Approximate values from a learned model for known or invented materials:

Calculations on rhombohedral ordered BaS$_{0.5}$Se$_{0.5}$(10$\bar{1}$4) surface [R$\bar{3}$m, rhombohedral] (from the bulk band edges) with ML-r2SCAN+rVV10 yield an ionisation energy of 4.60 eV.
Calculations on the C$_{\mathrm{N}}$ defect in triclinic Ga$_{27}$As$_{26}$N [P1, triclinic] with ML-HSE06 hybrid DFT (remark: further charges may be stable) yield an acceptor ionization energy (0/-) of 0.01 eV.